{"compound": "BiSnSe₃", "space_group": "#11", "method": "ML-r2SCAN+rVV10", "elastic stiffness constant C12 [GPa]": 27}
{"compound": "C₂₈H₃₂CdN₂O₄P₂Se₄", "space_group": "#2", "method": "ML-r2SCAN+rVV10", "elastic stiffness constant C12 [GPa]": 7}
{"compound": "Ta₁₂AlZnW₂", "space_group": "#160", "method": "ML-r²SCAN", "elastic stiffness constant C12 [GPa]": 160}
{"compound": "URuPd₄", "space_group": "#65", "method": "ML-r²SCAN", "elastic stiffness constant C12 [GPa]": 143}
{"compound": "Sr2YIrO6", "space_group": "Fm-3m", "method": "ML-r²SCAN", "elastic stiffness constant C12 [GPa]": 80}
{"compound": "Pd5Si2Sb", "space_group": "I4/mcm", "method": "ML-r²SCAN", "elastic stiffness constant C12 [GPa]": 131}
{"compound": "ScCr(BO₃)₂", "space_group": "#148", "method": "ML-r2SCAN+U", "elastic stiffness constant C12 [GPa]": 138}
{"compound": "CrTaSe3", "space_group": "R-3", "method": "ML-r²SCAN", "elastic stiffness constant C12 [GPa]": 45}
{"compound": "VFeCo₄As₂", "space_group": "#166", "method": "ML-r²SCAN", "elastic stiffness constant C12 [GPa]": 154}
{"compound": "Ba10CeLuTe12", "space_group": "R-3m", "method": "ML-r2SCAN+rVV10", "elastic stiffness constant C12 [GPa]": 17}
{"compound": "Sr₄In₃Pd₆Au₃", "space_group": "#194", "method": "ML-r²SCAN", "elastic stiffness constant C12 [GPa]": 60}
{"compound": "AgHfLa₂", "space_group": "#123", "method": "ML-r²SCAN", "elastic stiffness constant C12 [GPa]": 34}